These notes report only estimates from a machine-learned model of what the named methods would give, not calculations or measurements. Some random noise has been added.

This section concerns the Ga-on-Ge substitution in the first coordination shell of substitutional O on the Ge site in Ge, whose neutral-pair binding energy (positive when the pair is more stable than its separate neutral parts) in surrogate HSE06 is 1.41 eV.
Modelling a complex of one vacancy and one C and one Sn on adjoining lattice sites in germanium (remark: all defects neutral) with surrogate HSE06, one finds that the total vacancy-dopant binding energy is 1.12 eV.
For the first-neighbour pair formed by Sb substituting for Ge and Pd at an interstitial site in SiGe (F-43m), surrogate HSE06 gives the neutral-pair binding energy (positive when the pair is more stable than its separate neutral parts) as 0.3 eV.
Density functional theory with surrogate HSE06 puts the total association energy (energy released when the vacancy and all dopants come together, all species neutral) for the ZnB2V cluster in silicon at 3.00 eV.
